Predictions of a model fitted to DFT (not first-principles results)

compound, symmetry, case, theory, remark, result
CoAl(110) on NbC(001) (rock salt structure), -, -, ML-r2SCAN+rVV10, this method failed a lab check, work of separation 2.65 J/m²
P4/nmm NaMgAs(001) on F-43m TmNiSb(100), -, -, ML-r2SCAN+rVV10 with HSE06 band edges, 4f levels left out, valence offset (film less substrate) -1.46 eV
CuMg₂SnS₄, "I4̄2m, No. 121", -, ML-r2SCAN+rVV10, -, shear modulus 13.3 GPa
Sr4Cu2O7, Cmmm, -, ML-r2SCAN+rVV10, -, estimated band gap 0.67 eV
Na₂Y₂NpS₆, "C2/m, No. 12", -, ML-r2SCAN+rVV10, -, energy of formation -2.04 eV per atom
Pd₅Cu₂Si(041) surface, "Pbam, No. 55", -, ML-r²SCAN, -, work function 4.90 eV
GePd₃O₈, "P3₂21, No. 154", Sᵢ, "an ML model of the study of a defect (r2SCAN, against HSE06's band edges)", further charges may be stable, "defect's formation energy in mid-gap, under the growth that favours it 4.04 eV"
RbScHf₂O₆, "R3̄, No. 148", -, ML-PBE0, without LO-TO splitting, top optical phonon 704 cm⁻¹
Ba3SmRhO6, R-3c, -, ML-HSE, 4f levels left out, estimated band gap 3.83 eV
BaYSc₃O₇, "Pnma, No. 62", -, ML-r²SCAN, -, mean linear thermal expansion at 300 K 9.3 ppm/K
Cu₂HgZn₂, "I4mm, No. 107", -, ML-r2SCAN+rVV10, -, estimated band gap 0.00 eV
interface of AlₓGa₁₋ₓSb (x = 0.0625) with AlₓGa₁₋ₓSb (x = 0.125) on a (001) GaSb substrate, -, -, ML-HSE06 with spin–orbit coupling, this method failed a lab check, hole barrier from the first layer into the second 0.03 eV
Y₃C₂Bi, "P6₃/mmc, No. 194", "diffusion of interstitial Y, path: the easiest", ML-r2SCAN on a learned potential's paths, -, migration barrier 0.93 eV
"Sc₅Si₃/Si(110), with segregated Hf", -, -, ML-r2SCAN with HSE06 band edges, this method failed a lab check, electron barrier 0.22 eV
Mo₅Se₈, "R3m, No. 160", -, ML-HSE, -, estimated band gap 0.47 eV
tetragonal MgF₂(100)/cubic BaTe(100) stack, -, -, ML-r2SCAN+rVV10 with HSE06 band edges, -, valence offset (film less substrate) -5.91 eV
Mg₆In₁₁B₅, "Pmm2, No. 25", -, ML-r²SCAN, -, plasma frequency 5.50 eV
Dy(TeO3)F, Pnma, -, ML-r²SCAN, -, energy of formation -2.66 eV per atom
Zn₂SiSbSe₅, "Cmc2₁, No. 36", -, ML-HSE, -, estimated band gap 0.26 eV
amorphous 50.4Ga₂O₃-23.5P₂O₅-26.1SnO₂ (mol%), -, -, ML-r²SCAN, a learned potential made the glass, static dielectric constant 8.9
amorphous Si80Ba13La7 oxide, -, -, ML-r²SCAN, a learned potential made the glass, static dielectric constant 6.59
body-centered cubic vanadium metal, -, Y at infinite dilution, ML-r²SCAN, -, heat of solution from its element 2.64 eV
film of In(101) on MoO₃(100), -, -, ML-r2SCAN+rVV10, this method failed a lab check, work of separation 0.72 J/m²
Ba₄Sn₃O₁₀, "I4/mmm, No. 139", La_Ba, ML-r2SCAN with HSE06 band edges, further charges may be stable, transition level above valence band (+1/0) 3.13 eV